Values estimated by a neural network for materials that may not exist (not simulated directly).

Pt3Tl in contact with ZrO2 was studied in ML-r2SCAN (remark: a learned potential made the glass; this method failed a lab check), where its effective work function of the metal on the dielectric equals 4.68 eV.
Within ML-r2SCAN, crystalline Sb in contact with Al2O3 (remark: a learned potential made the glass; this method failed a lab check) is found to have an effective work function of the metal on the dielectric of 4.52 eV.